Estimated by a model fitted to DFT

When Pm-3m ScPt(110) on Fd-3m LuRh2(111) is calculated with ML-predicted r2SCAN+rVV10, the work of separation is 3.58 J/m^2.
We ran ML-predicted r2SCAN+rVV10 on tetragonal Y2Ge2O7 (001) with an orthorhombic SrSn (001) overlayer (remark: this method failed a lab check: work of separation) and found that its work of separation is 0.76 J/m^2.
When Pm-3m MgAu(100) on Cmcm ZrSi2(010) is calculated with ML-predicted r2SCAN+rVV10, the work of separation is 2.39 J/m^2.
We ran ML-predicted r2SCAN+rVV10 on P63/mmc Zr2InN(0001) on P63/mmc WSe2(0001) (remark: this method failed a lab check: work of separation) and found that its work of separation is 1.79 J/m^2.
When rhombohedral GeTe (11-20) with a fcc Cu (100) overlayer is calculated with ML-predicted r2SCAN+rVV10 (remark: this method failed a lab check: work of separation), the work of separation is 1.6 J/m^2.
We ran ML-predicted r2SCAN+rVV10 on Pm-3n W(110) on C2/m Nb2Se(001) and found that its work of separation is 2.95 J/m^2.
When cubic CdS (110) with a tetragonal CdGeAs2 (101) overlayer is calculated with ML-predicted r2SCAN+rVV10, the work of separation is 0.66 J/m^2.
When I4/mcm Ir3Si(001) on Fd-3m MgSc2S4(100) is calculated with ML-predicted r2SCAN+rVV10 (remark: this method failed a lab check: work of separation), the work of separation is 1.94 J/m^2.